{"compound": "cesium tetrathiotungstate(100) surface", "space_group": "Fd3̄m, #227", "method": "ML-r²SCAN", "ionization potential (IP) [eV]": 5.25}
{"compound": "K2Li2IrO4", "space_group": "C2/m", "system": "(11-1) surface", "method": "ML-r²SCAN", "ionization potential (IP) [eV]": 2.26}
{"compound": "O₉Sr₃Tl₄(100) surface", "space_group": "P1̄, #2", "method": "ML-r²SCAN", "ionization potential (IP) [eV]": 5.17}
{"compound": "BaS₃Sn₂(010) surface", "space_group": "C2/c, #15", "method": "ML-r2SCAN+rVV10", "ionization potential (IP) [eV]": 4.17}
{"compound": "Bi₂OSe₂(021) surface", "space_group": "P2, #3", "method": "ML-r2SCAN+rVV10", "ionization potential (IP) [eV]": 5.17}
{"compound": "O₁₀Sc₂Se₂Te(100) surface", "space_group": "P2₁/c, #14", "method": "ML-r2SCAN+rVV10", "ionization potential (IP) [eV]": 7.46}
{"compound": "PtGe2O6", "space_group": "P21/c", "system": "(21-1) surface", "method": "ML-r²SCAN", "ionization potential (IP) [eV]": 7.37}
{"compound": "Bi₂PoS₁₀Sb₂(101̄1) surface", "space_group": "P6₃22, #182", "method": "ML-r²SCAN", "ionization potential (IP) [eV]": 5.67}
{"compound": "MoSe₄Tl₂(001) surface", "space_group": "Pnma, #62", "method": "ML-r2SCAN+rVV10", "ionization potential (IP) [eV]": 5.53}
{"compound": "lanthanum oxide bromide(001) surface", "space_group": "P4/nmm, #129", "method": "ML-r²SCAN", "ionization potential (IP) [eV]": 7.49}
{"compound": "CuS₂Y(011̄5) surface", "space_group": "R3̄m, #166", "method": "ML-r²SCAN", "ionization potential (IP) [eV]": 5.12}
{"compound": "InNd₃O₆(110) surface", "space_group": "Cmc2₁, #36", "method": "ML-r²SCAN", "remark": "4f levels left out", "ionization potential (IP) [eV]": 5.31}
{"compound": "OSb₂Se₂(100) surface", "space_group": "C2/m, #12", "method": "ML-r2SCAN+rVV10", "ionization potential (IP) [eV]": 5.32}
{"compound": "Br₂Mg₂S(0001) surface", "space_group": "P3̄c1, #165", "method": "ML-r2SCAN+rVV10", "ionization potential (IP) [eV]": 7.08}
{"compound": "Cr2InGaCoO7", "space_group": "P212121", "system": "(011) surface", "method": "ML-r²SCAN", "ionization potential (IP) [eV]": 4.81}
{"compound": "AgGe2P3", "space_group": "Cmc21", "system": "(310) surface", "method": "ML-r²SCAN", "ionization potential (IP) [eV]": 5.29}